{"compound": "junction between Ca₀.₅Pb₀.₅Zr₀.₂₅Hf₀.₇₅O₃ and lanthanum scandate, (001) orientation, at the in-plane lattice constant of BiGaO₃", "method": "an ML model of a dielectric-dependent hybrid+SOC", "remark": "this method failed a lab check", "conduction band step from Ca₀.₅Pb₀.₅Zr₀.₂₅Hf₀.₇₅O₃ to LaScO₃ [eV]": 0.76}
{"compound": "Ba0.5Sr0.5HfO3/PbHf0.5Ge0.5O3 on PrScO3(001)", "method": "an ML model of a dielectric-dependent hybrid+SOC", "remark": "this method failed a lab check", "conduction band step from Ba₀.₅Sr₀.₅HfO₃ to PbHf₀.₅Ge₀.₅O₃ [eV]": -1.62}